Properties predicted by machine learning for materials that may not exist (not simulated directly)

ML-r²SCAN run on crystalline Si/amorphous Al2O3 interface (remark: a learned potential made the glass) finished: W_sep (unrelaxed) = 1.94 J/m^2
ML-HSE06 run on Sr7TiB6O18 in R-3, No. 148, Ta_Ti center (remark: further charges may be stable) finished: (0/-1) charge transition level above the VBM = 4.43 eV
ML-r2SCAN, quasi-harmonic to first order run on ScDyHgSe4 in P2/m, No. 10 finished: r2SCAN-calculated average linear thermal expansivity at room temperature = 11.5 ppm/°C
ML-r2SCAN+rVV10 run on K5TlBi4S10 in R-3m, (10-14) surface finished: surface energy per unit area = 0.38 J/m^2
ML-r2SCAN with HSE06 band edges run on Ni2Ge on 4H-SiC(0001) (remark: this method failed a lab check) finished: electron Schottky barrier = 1.37 eV
ML-r²SCAN run on a-SrSiBOxNy (Sr:Si:B = 46:35:19, O:N = 81:19) (remark: a learned potential made the glass) finished: static dielectric constant ε_0 = 9.6
ML-r²SCAN run on a-ZrHfOxNy (Zr:Hf = 89:11, O:N = 58:42) (remark: a learned potential made the glass) finished: static dielectric constant ε_0 = 28.8
ML-r²SCAN run on Ta2LaBaO3N3 in Pc, No. 7, (210) facet finished: surface energy per unit area = 1.36 J/m^2
ML-HSE06 run on GaScLa2O6 in P2_1/c, No. 14 finished: static relative permittivity = 27.0
ML-r2SCAN+rVV10 run on In2SeTe2 in I4_1md, No. 109, (100) facet, from the bulk band edges finished: IP = 5.42 eV
ML-r²SCAN run on Cd2Pt6CaNaB2 in Pmm2, No. 25 finished: Drude plasma frequency = 4.40 eV
ML-r²SCAN run on amorphous Si51W46P3 oxide (remark: a learned potential made the glass) finished: static dielectric constant ε_0 = 6.38